junction between LaAlO3 and PbTi0.5Sn0.5O3 on a (001) LSAT substrate | an ML model of a dielectric-dependent hybrid + spin-orbit coupling (remark: this method failed a lab check) | electron barrier from the first layer into the second -1.41 eV
NiI2 in bilayer form | ML-r2SCAN+rVV10 (remark: this method failed a lab check) | work of separation 0.228 J/m²
SnO2-In2O3-ZnO glass (molar ratio 62.7:18.3:18.9) | ML-r2SCAN+rVV10 (remark: a learned potential made the glass) | Young's modulus 118 GPa
H13N9Si78 glass (density 2.341 g/cm³) | ML-DFT (r2SCAN) (remark: a learned potential made the glass) | static dielectric constant 15.6
TaZr3B4 [Amm2] | ML-DFT (r2SCAN) | plasma frequency 4.38 eV
YbAl3VAu3 [Pm] | ML-DFT (r2SCAN) | resistivity at 300 K 48 μΩ cm
La2BeO4 [I-42d], Zr on La's site | ML-hybrid DFT (HSE06) (remark: further charges may be stable) | transition level above valence band (+1/0) 4.62 eV
ZnFeRu2 [P4/mmm], (100) facet | ML-DFT (r2SCAN) | surface energy 2.35 J/m²
Sn5PdPt4 [P4/mmm] | ML-DFT (r2SCAN) | bulk modulus 132 GPa
SrAuAl3 [I4mm] | ML-DFT (r2SCAN) | shear modulus 41.7 GPa
junction between β-Al0.5In0.25Ga1.25O3 and β-Ga0.75Al1.25O3 on a (001) β-Al0.5In0.5GaO3 substrate | an ML model of a dielectric-dependent hybrid + spin-orbit coupling (remark: this method failed a lab check) | hole barrier from the first layer into the second 0.26 eV
BiNi2Te2 [P63/mmc], (10-10) facet | ML-DFT (r2SCAN) | adsorption energy of NH3 by r2SCAN -0.65 eV
MgTi3Mn3Zn7Cr6Se26 [P-1], Vac_Cr | ML-DD-RSH-CAM (remark: further charges may be stable) | transition level above valence band (0/-1) 0.46 eV
V16SiC4 [C2/m] | ML-DFT (r2SCAN) | plasma frequency 2.16 eV
NbIr3(110) deposited on RuSi(100) | ML-r2SCAN+rVV10 with HSE06 band edges (remark: this method failed a lab check) | electron barrier 0.40 eV
Ge8Si80Te12 glass (at.%) | ML-r2SCAN+rVV10 (remark: a learned potential made the glass) | density 3.63 g/cm³
Ti2O(0001)/monoclinic MoO2(100), coincidence cell 3 | ML-r2SCAN+rVV10 (remark: this method failed a lab check) | work of separation 4.11 J/m²
Sn(101)/Ge4As2Te7(0001) | ML-r2SCAN+rVV10 (remark: this method failed a lab check) | work of separation 0.47 J/m²
Ag8Zn4MnIn3F28 [Pm], (010) surface | ML-DFT (r2SCAN) | surface energy 0.46 J/m²
BaTe3 [P-421m], Br_Te, in the growth that favours it most | ML-r2SCAN+rVV10 with HSE06 band edges (remark: further charges may be stable) | formation energy with Fermi level in mid gap 0.86 eV
ZnMnSe2 [P-4m2], (112) facet | ML-DFT (r2SCAN) | surface energy 0.47 J/m²
In2O3–MgO–HfO2 glass (26.6 mol% In2O3, 41.8 mol% MgO, 31.6 mol% HfO2) | ML-r2SCAN+rVV10 (remark: a learned potential made the glass) | formation energy -2.65 eV/atom
ScRe2 on AlN(0001) | ML-DFT (r2SCAN) | interface energy 1.83 J/m²
Tl2Mo4O13 [R3] | ML-hybrid DFT (HSE06) | estimated band gap 3.04 eV